Estimates for ideal, clean interfaces

| formula | method | remark | ideal work of separation [J m-2] |
|---|---|---|---|
| P-3m1 BaMg2As2(0001) on P63/m Si3N4(10-10) | estimated r2SCAN+rVV10 | - | 2.12 |
| P6_3/mmc PtSb(10-10) on top of P-4m2 InGaAs2(001) [zincblende (100)] | estimated r2SCAN+rVV10 | this method failed a lab check: work of separation | 0.68 |
| Pnma Ir2Si(001) on top of P-3m1 Ni2In3(0001) | estimated r2SCAN+rVV10 | - | 3.1 |
| P4_2/mnm TaO2(100) on top of P4_2/mnm Ti2N(110) | estimated r2SCAN+rVV10 | - | 2.56 |
| Fm-3m GeTe(100) on top of P4_2/mnm MnO2(100) | estimated r2SCAN+rVV10 | - | 0.96 |
| P63/mmc Lu(10-11) on I41md TaP(001) | estimated r2SCAN+rVV10 | - | 4.48 |
| Cmce Ga(100) on top of P6_3/mmc SrAgP(0001) | estimated r2SCAN+rVV10 | this method failed a lab check: work of separation | 1.09 |
| P4_2/mnm IrO2(110) on top of Cmcm YGe3(010) | estimated r2SCAN+rVV10 | - | 3.79 |